Task: estimate the ML-r2SCAN+rVV10 result for NiIn2Se4 in P1.
Answer: shear modulus 16.4 GPa

Task: estimate the ML-r2SCAN+rVV10 result for monoclinic CuS2Br in P2_1/c.
Answer: shear modulus 13.0 GPa